Surrogate-model predictions for possibly hypothetical materials (not first-principles results)

| formula | functional | remark | electron barrier height [eV] |
|---|---|---|---|
| Zr3Ir deposited on N-terminated diamond(110) | ML-r2SCAN with HSE06 band edges | this method failed a lab check | 2.81 |